Approximate values from a learned model for known or invented materials (not calculations):

ML-DFT (r2SCAN) predicts that a film of TiSe on diamond(100) has an interface energy of 3.9 J m⁻².
ML-DFT (r2SCAN) gives a film of TiNi3 on SiGe(100) an interface energy of 0.7 J m⁻².
ML-DFT (r2SCAN) predicts that Au3Cu on BP(001) has an interface energy of 0.9 J m⁻².
ML-DFT (r2SCAN) predicts that a film of Ru2B3 on H-terminated diamond(111) has an interface energy of 1.2 J m⁻².
ML-DFT (r2SCAN) predicts that a film of WSi2 on ZnTe(110) has an interface energy of 2.1 J m⁻².
ML-DFT (r2SCAN) predicts that W5Si3 on α-Ga2O3(0001) has an interface energy of 0.5 J m⁻².
ML-DFT (r2SCAN) predicts that a film of Au3Cu on diamond(100) has an interface energy of 4.6 J m⁻².
ML-DFT (r2SCAN) predicts that NbB on H-terminated diamond(001) has an interface energy of 3.4 J m⁻².
ML-DFT (r2SCAN) gives a film of Zr3Cu4Si2 on InP(100) an interface energy of -0.1 J m⁻².
ML-DFT (r2SCAN) predicts that a film of PdSn4 on InAlP2(110) has an interface energy of 0.6 J m⁻².
ML-DFT (r2SCAN) gives a film of ErH2 on Si(111) an interface energy of 0.5 J m⁻².
ML-DFT (r2SCAN) predicts that a film of SrSi on CdTe(110) has an interface energy of -1.1 J m⁻².
ML-DFT (r2SCAN) gives a film of YCu5 on InP(100) an interface energy of -0.1 J m⁻².
ML-DFT (r2SCAN) gives a film of Be on CdSe(0001) an interface energy of 1.3 J m⁻².
ML-DFT (r2SCAN) predicts that a film of W on CdTe(001) has an interface energy of 2.1 J m⁻².
ML-DFT (r2SCAN) predicts that a film of LaPt5 on AlN(000-1) has an interface energy of 1.5 J m⁻².
ML-DFT (r2SCAN) predicts that a film of Ta3Sn on CdS(000-1) has an interface energy of 0.2 J m⁻².
ML-DFT (r2SCAN) gives a film of LaIr2 on InAs(110) an interface energy of 0.2 J m⁻².
ML-DFT (r2SCAN) predicts that Cr3Si on GaN(0001) has an interface energy of 2.4 J m⁻².
ML-DFT (r2SCAN) predicts that Ti5Sn3 on 4H-SiC(0001) has an interface energy of 1.5 J m⁻².
ML-DFT (r2SCAN) gives a film of YC2 on Si(110), with Al segregated at the interface an interface energy of 0.3 J m⁻².
ML-DFT (r2SCAN) gives a film of TiB on InAs(110) an interface energy of 1.2 J m⁻².
ML-DFT (r2SCAN) predicts that AuGa2 on ZnTe(001) has an interface energy of 0.6 J m⁻².
ML-DFT (r2SCAN) predicts that a film of Pt2Ge on AlN(0001) has an interface energy of 1.6 J m⁻².
ML-DFT (r2SCAN) predicts that a film of Er2Pt on SiGe(100) has an interface energy of -0.3 J m⁻².
ML-DFT (r2SCAN) predicts that a film of RhSi on Ga2AsSb(110) has an interface energy of 1.0 J m⁻².
ML-DFT (r2SCAN) gives Ag3Sn on Ge(001) an interface energy of 0.7 J m⁻².
ML-DFT (r2SCAN) gives a film of V3Si on BP(001) an interface energy of 1.4 J m⁻².
ML-DFT (r2SCAN) gives YIr2 on CdZnTe2(110) an interface energy of 0.4 J m⁻².
ML-DFT (r2SCAN) predicts that a film of Au3Cu on GaAs(100) has an interface energy of 0.6 J m⁻².
ML-DFT (r2SCAN) predicts that Gd3Si5 on Ge(001) has an interface energy of 0.1 J m⁻².
ML-DFT (r2SCAN) gives a film of Hf5Sn3 on BP(110) an interface energy of 0.7 J m⁻².